| crystal | symmetry | functional | result |
|---|---|---|---|
| orthorhombic Sr3Cd2Sn3 | Cmcm | ML-r2SCAN | imaginary part of the interband dielectric function at 1.5 eV 22.2 |
| rhombohedral PbTa2S4 | R32 | ML-r2SCAN+rVV10 | heat of formation with spin-orbit effects included -1.08 eV atom⁻¹ |